Neural-network predictions (not first-principles results).

We ran ML-r2SCAN meta-GGA on TlGa on amorphous HfSiO4 (remark: a learned potential made the glass) and found that its work of separation W_sep without relaxation is 0.25 J/m^2.
We ran ML-r2SCAN meta-GGA on PtSr on amorphous Al2O3 with 2 O/nm² between them (remark: a learned potential made the glass) and found that its work of separation W_sep without relaxation is 2.20 J/m^2.
When the crystalline Lu3Ti/Al2O3 interface is calculated with ML-r2SCAN meta-GGA (remark: a learned potential made the glass), the work of separation W_sep without relaxation is 4.60 J/m^2.
We ran ML-r2SCAN meta-GGA on the crystalline Nb3Ta/HfO2 interface (remark: a learned potential made the glass) and found that its work of separation W_sep without relaxation is 3.03 J/m^2.